# Approximate values from a learned model for real and hypothetical materials (not calculations)

Task: estimate the ML-DD-RSH-CAM result for a C substitutional on P (C_P) in rhombohedral BaCeP2 in No. 166 (remark: further charges may be stable).
Answer: transition level above valence band (0/-1) 0.7 eV